## cesium hydride (Fm-3m, #225)
ML-r2SCAN+rVV10 results
remark: without LO-TO splitting
highest Γ-point phonon frequency: 416 cm⁻¹

## Y9HgTaMo5O32 (P21, #4)
ML-r²SCAN results
remark: without LO-TO splitting
highest Γ-point phonon frequency: 903 cm⁻¹

## CaPtTeO6 (P-31c, #163)
ML-r²SCAN results
remark: without LO-TO splitting
highest Γ-point phonon frequency: 691 cm⁻¹

## LaZnFe3O7 (P21/c, #14)
ML-r2SCAN+U+rVV10 results
remark: without LO-TO splitting
highest Γ-point phonon frequency: 745 cm⁻¹

## Ba2AuSb (P42/mbc, #135)
ML-r2SCAN+rVV10 results
remark: without LO-TO splitting
highest Γ-point phonon frequency: 116 cm⁻¹

## Li2Cd3Te4 (P-43m)
ML-r²SCAN results
remark: without LO-TO splitting
highest Γ-point phonon frequency: 312 cm⁻¹

## NaSn2MoF8 (P-1)
ML-r2SCAN+U results
remark: without LO-TO splitting
highest Γ-point phonon frequency: 504 cm⁻¹

## germanium carbide (P3m1, #156)
ML-r²SCAN results
remark: without LO-TO splitting
highest Γ-point phonon frequency: 840 cm⁻¹

## SrBiTe4As2 (C222, #21)
ML-r2SCAN+rVV10 results
remark: without LO-TO splitting
highest Γ-point phonon frequency: 187 cm⁻¹

## Mg3CdS4 (P-43m, #215)
ML-r²SCAN results
remark: without LO-TO splitting
highest Γ-point phonon frequency: 347 cm⁻¹

## Ba3Ge2B6O16 (P-1)
ML-r²SCAN results
remark: without LO-TO splitting
highest Γ-point phonon frequency: 1384 cm⁻¹

## TlBiTi2O6 (R3m)
ML-r²SCAN results
remark: without LO-TO splitting
highest Γ-point phonon frequency: 765 cm⁻¹

## MgZnSnO4 (P-1, #2)
ML-r²SCAN results
remark: without LO-TO splitting
highest Γ-point phonon frequency: 675 cm⁻¹

## SrBiGaTiO6 (Pm, #6)
ML-r²SCAN results
remark: without LO-TO splitting
highest Γ-point phonon frequency: 775 cm⁻¹

## ZnGa2SiN4 (Pmn21, #31)
ML-r2SCANh results
remark: without LO-TO splitting
highest Γ-point phonon frequency: 856 cm⁻¹

## Rb2AuSbS4 (P21/m, #11)
ML-r2SCAN+rVV10 results
remark: without LO-TO splitting
highest Γ-point phonon frequency: 409 cm⁻¹

## SiSe3O (P1)
ML-r2SCAN+rVV10 results
remark: without LO-TO splitting
highest Γ-point phonon frequency: 940 cm⁻¹

## Mn3Si2O9 (Cm, #8)
ML-r2SCAN+U results
remark: without LO-TO splitting
highest Γ-point phonon frequency: 1058 cm⁻¹

## manganese(II) phosphate (P21/c, #14)
ML-r2SCAN+U results
remark: without LO-TO splitting
highest Γ-point phonon frequency: 1131 cm⁻¹

## Ba3ZrIn4BiMoP4 (P-1)
ML-r2SCAN+rVV10 results
remark: without LO-TO splitting
highest Γ-point phonon frequency: 362 cm⁻¹

## SrMn4Sn2 (I4/mcm, #140)
ML-r²SCAN results
remark: without LO-TO splitting
highest Γ-point phonon frequency: 224 cm⁻¹

## ZnMnTe4O10 (P42/nbc, #133)
ML-r2SCAN+U results
remark: without LO-TO splitting
highest Γ-point phonon frequency: 809 cm⁻¹

## LaBiO2Cl2 (P4mm)
ML-r²SCAN results
remark: without LO-TO splitting
highest Γ-point phonon frequency: 464 cm⁻¹

## NdAgSn (P63mc)
ML-r²SCAN results
remark: without LO-TO splitting
highest Γ-point phonon frequency: 159 cm⁻¹

## CsC4O2I2H3S (C2/m, #12)
ML-r²SCAN results
remark: without LO-TO splitting
highest Γ-point phonon frequency: 3242 cm⁻¹

## Mg2Fe3Sb (R-3m, #166)
ML-r²SCAN results
remark: without LO-TO splitting
highest Γ-point phonon frequency: 303 cm⁻¹

## La4AlZn3In2 (C2/m, #12)
ML-r²SCAN results
remark: without LO-TO splitting
highest Γ-point phonon frequency: 220 cm⁻¹

## C5H4CdN10 (P-1)
ML-r²SCAN results
remark: without LO-TO splitting
highest Γ-point phonon frequency: 3235 cm⁻¹

## SrCr2(Sb2O7)2 (P1, #1)
ML-r2SCAN+U results
remark: without LO-TO splitting
highest Γ-point phonon frequency: 786 cm⁻¹

## Rb2AgBrF8 (Immm, #71)
ML-r²SCAN results
remark: without LO-TO splitting
highest Γ-point phonon frequency: 584 cm⁻¹

## MgSi(AsO4)2 (C2/m, #12)
ML-r²SCAN results
remark: without LO-TO splitting
highest Γ-point phonon frequency: 1013 cm⁻¹

## K2Pu3O8(SeO3)2 (P-1, #2)
ML-r²SCAN results
remark: without LO-TO splitting
highest Γ-point phonon frequency: 902 cm⁻¹